At the ML-DFT-r2SCAN level, La<sub>23.6</sub>Si<sub>17.1</sub>O<sub>39.2</sub>N<sub>20.2</sub> glass (remark: a learned potential made the glass) shows a predicted electronic band gap taking tail states into account of 3.02 eV.
At the ML-DFT-r2SCAN level, silver hexachlororhenate(IV) (Ag<sub>2</sub>ReCl<sub>6</sub>) [P-31m, no. 162] shows a static relative permittivity of 7.6.
At the ML model of a dielectric-dependent hybrid+SOC level, β-Al0.75In0.25GaO3/β-Al1.5In0.25Ga0.25O3 on β-Al1.5Ga0.5O3(−201) (remark: this method failed a lab check) shows a conduction-band offset (β-Al<sub>1.5</sub>In<sub>0.25</sub>Ga<sub>0.25</sub>O<sub>3</sub> minus β-Al<sub>0.75</sub>In<sub>0.25</sub>GaO<sub>3</sub>) of 0.52 eV.
According to ML-DFT-r2SCAN, Sc<sub>4</sub>CoAg [F-43m, no. 216] has a predicted energy band gap of 0.00 eV.
According to ML-DFT-r2SCAN, a pair of Ti_As and As_Ti antisite defects in TiCo<sub>6</sub>As<sub>4</sub> [P-6m2, no. 187] (charge: 0) has an E<sub>f</sub> (close antisite pair) of 1.98 eV.
According to ML-r²SCAN with hybrid band edges, an amorphous Si<sub>0.5</sub>P<sub>0.5</sub>O<sub>1.93</sub>N<sub>0.21</sub> gate dielectric on Si<sub>3</sub>Ge (remark: a learned potential made the glass; this method failed a lab check) has a conduction band offset (Si<sub>0.5</sub>P<sub>0.5</sub>O<sub>1.93</sub>N<sub>0.21</sub> minus Si<sub>3</sub>Ge) of 3.59 eV.
At the ML-r²SCAN+rVV10 level, Cs5OBrCl2 [Immm] shows an effective mass (holes) of 1.93 m0.
According to ML-DFT-r2SCAN, Al and Ti on each other's sites in Ba3Al10TiO20 [C2/m] (charge: 0) has an E<sub>f</sub> (close antisite pair) of 0.79 eV.
According to ML-r²SCAN+U, NaLaCoWO<sub>6</sub> [P2<sub>1</sub>, no. 4] has a CBM effective mass of 8.1 m0.
At the ML-DFT-r2SCAN level, cesium metatantalate (CsTaO<sub>3</sub>) [P2<sub>1</sub>/c, no. 14] shows an ε<sub>∞</sub> (r2SCAN) of 3.41.
At the ML-DFT-r2SCAN level, Be6Si2Ge4TeSe2 [P-6m2] shows a modulus of rigidity (G) of 56 GPa.
According to ML-GW (G0W0 from r²SCAN), In<sub>2</sub>MgSrSe<sub>4</sub> [I-42m, no. 121] has a predicted energy band gap of 1.29 eV.
According to ML-r²SCAN with HSE06 band edges, an O vacancy in indium oxide bromide (InOBr) [Pmmn, no. 59] (remark: further charges may be stable) has a (0/−) acceptor level above the valence band of 3.38 eV.
According to ML-r²SCAN+rVV10, C7Li5CuN4S [P21/c] has a bulk elastic modulus of 31.9 GPa.
At the ML-DFT-r2SCAN level, Sr3Ti2O7 [Cmcm] shows a ΔE<sub>f</sub> of -3.40 eV per atom.
At the ML-r²SCAN+rVV10 with HSE06 band edges level, Fe<sub>2</sub>B(101) on top of Li<sub>2</sub>ZrF<sub>6</sub>(10-11), lattice match 2 (remark: this method failed a lab check) shows an E<sub>c</sub> − E<sub>F</sub> at the interface of 1.64 eV.
At the ML-r²SCAN+rVV10 level, Ti<sub>3</sub>SiC<sub>2</sub>(0001) deposited on Sm<sub>2</sub>O<sub>2</sub>Se(01-11) (remark: this method failed a lab check) shows an interface separation energy of 2.02 J/m^2.
At the ML-DFT-HSE06 level, CsLiSnS<sub>2</sub> [Pc, no. 7] shows a predicted energy band gap of 2.45 eV.
At the ML-DFT-r2SCAN level, Ag2Sc3AsTe4 [P-1] shows a ΔE<sub>f</sub> of -1.03 eV per atom.
At the ML-DFT-r2SCAN level, WPt<sub>4</sub> [P-1, no. 2] shows a free-carrier plasma frequency of 3.92 eV.
At the ML-DFT-r2SCAN level, Cu<sub>12</sub>Zn<sub>3</sub>Al [P4/mmm, no. 123] shows a free-carrier plasma frequency of 8.17 eV.
According to ML-r²SCAN+D3, Ge-Te-Si-S glass (29 at.% Te, 18 at.% Si and 9 at.% S, balance Ge) (remark: a learned potential made the glass) has a formation energy of 0.02 eV per atom.
According to ML-DFT-r2SCAN, RhCuGa3 [P3m1] has a ΔE<sub>f</sub> of -0.37 eV per atom.
At the ML model of a learned potential level, amorphous Si74La16Ta10 oxide shows a mass density (ρ) of 3.36 g/cm3.
According to ML-r²SCAN+rVV10 with HSE06 band edges, In(101) on top of Cu<sub>2</sub>MgSiSe<sub>4</sub>(010) (remark: this method failed a lab check) has an E<sub>c</sub> − E<sub>F</sub> at the interface of 0.76 eV.
At the ML-r²SCAN with HSE06 band edges level, Rh<sub>3</sub>Se<sub>8</sub> on Ge(110) (remark: this method failed a lab check) shows an E<sub>c</sub> − E<sub>F</sub> at the interface of 0.47 eV.
At the ML-r²SCAN+rVV10 level, CsAgO(101) deposited on TiO<sub>2</sub>(110) (P4<sub>2</sub>/mnm) (remark: this method failed a lab check) shows an interface separation energy of 0.51 J/m^2.
According to ML-DFT-r2SCAN, Ba2NbS4 [I4/mmm] has a modulus of rigidity (G) of 32.8 GPa.
According to ML-PBE0, LiCdLaF6 [I4mm] (remark: without LO-TO splitting) has a highest Γ-point phonon frequency of 480 cm-1.
According to ML-r²SCAN+rVV10, a neutral S vacancy in Ba<sub>3</sub>Ge<sub>2</sub>Si<sub>2</sub>S [I-42m, no. 121] (S-rich) has a defect formation energy of 4.69 eV.
At the ML-r²SCAN+rVV10 level, strontium thioindate (SrIn<sub>2</sub>S<sub>4</sub>) [Cccm, no. 66] shows a ΔE<sub>f</sub> of -1.29 eV per atom.
At the ML-DFT-HSE06 level, a substitutional N impurity at the O site in zinc rhodate (ZnRh<sub>2</sub>O<sub>4</sub>) [Fd-3m, no. 227] (remark: further charges may be stable) shows a (0/−) acceptor level above the valence band of 1.45 eV.